Estimated by a model fitted to DFT

| Formula | Functional | Remark | Result |
|---|---|---|---|
| Sr(111) on top of RuO2(101) (rutile type) | surrogate r²SCAN+rVV10 | this method has passed no lab check, and failed one on pairs that react | work of separation (WoS) 2.8 J m⁻² |
| Cmce Ga(001) on Pm-3n Nb3Sn(111) | surrogate r²SCAN+rVV10 | - | work of interfacial separation 3.75 J m⁻² |
| L12 ScRh3(110) on top of cubic MgAl2O4(100) | surrogate r²SCAN+rVV10 | this method failed a lab check: work of separation | work of interfacial separation 2.54 J m⁻² |
| rhombohedral Ni3Se2(10-11) on top of trigonal CaMg2Bi2(0001) | surrogate r²SCAN+rVV10 | this method failed a lab check: work of separation | work of interfacial separation 0.83 J m⁻² |
| rhombohedral NaTmS2(10-14) on top of cubic SrSe(100) | surrogate r²SCAN+rVV10 | - | work of interfacial separation 0.51 J m⁻² |
| hexagonal SrCuAs(0001) on top of rhombohedral BaTiF6(11-20) | surrogate r²SCAN+rVV10 | - | work of interfacial separation 0.84 J m⁻² |
| tetragonal Zr5Te4(110) on top of bcc Mo(111) | surrogate r²SCAN+rVV10 | - | work of interfacial separation 2.05 J m⁻² |
| cubic ZrRu(111) on top of tetragonal TiAl(110) | surrogate r²SCAN+rVV10 | - | work of interfacial separation 4.02 J m⁻² |
| orthorhombic KO(010) on top of tetragonal Ca4As2O(001) | surrogate r²SCAN+rVV10 | - | work of interfacial separation 1.03 J m⁻² |
| monoclinic Ni3Sn4(20-1) on top of bcc V(100) | surrogate r²SCAN+rVV10 | - | work of interfacial separation 3.62 J m⁻² |
| body-centered tetragonal In(110) on top of rhombohedral Y6WO12(11-20) | surrogate r²SCAN+rVV10 | this method failed a lab check: work of separation | work of interfacial separation 0.8 J m⁻² |
| P-3m1 Ti2O(10-10) on Fm-3m VN(100) | surrogate r²SCAN+rVV10 | - | work of interfacial separation 4.71 J m⁻² |
| tetragonal Zr3Te(110) on top of hexagonal NbN(10-10) | surrogate r²SCAN+rVV10 | - | work of interfacial separation 3.78 J m⁻² |
| cubic ZrB12(100) on top of cubic ZnS(110) | surrogate r²SCAN+rVV10 | this method failed a lab check: work of separation | work of interfacial separation 1.15 J m⁻² |
| P-31m Ta2N(11-2-1) on P63/mmc WS2(0001) | surrogate r²SCAN+rVV10 | this method failed a lab check: work of separation | work of interfacial separation 1.21 J m⁻² |
| R-3m Bi(0001) on P-3m1 CaMg2Sb2(0001) | surrogate r²SCAN+rVV10 | this method failed a lab check: work of separation | work of interfacial separation 0.57 J m⁻² |
| hexagonal YCu5(0001) on top of orthorhombic TiGe2(001) | surrogate r²SCAN+rVV10 | - | work of interfacial separation 3.17 J m⁻² |
| hexagonal TaSi2(0001) on top of B2 VTc(111) | surrogate r²SCAN+rVV10 | - | work of interfacial separation 4.83 J m⁻² |
| fcc Cu(100) on top of pyrochlore Ca2Nb2O7(110) | surrogate r²SCAN+rVV10 | this method failed a lab check: work of separation | work of interfacial separation 0.75 J m⁻² |
| C15 MgCu2(100) on top of fcc Pt(111) | surrogate r²SCAN+rVV10 | - | work of interfacial separation 3.89 J m⁻² |
| Im-3m Li(100) on Pmmn CuTe(001) | surrogate r²SCAN+rVV10 | - | work of interfacial separation 1.75 J m⁻² |
| orthorhombic SrCaSn(100) on top of hexagonal BeO(0001)B | surrogate r²SCAN+rVV10 | - | work of interfacial separation 1.45 J m⁻² |
| Ce(001) on top of Si-terminated CoSi(111) (FeSi type) | surrogate r²SCAN+rVV10 | this method has passed no lab check, and failed one on pairs that react | work of separation (WoS) 3.78 J m⁻² |
| tetragonal MgSiAs2(110) on top of orthorhombic InOF(100) | surrogate r²SCAN+rVV10 | - | work of interfacial separation 2.46 J m⁻² |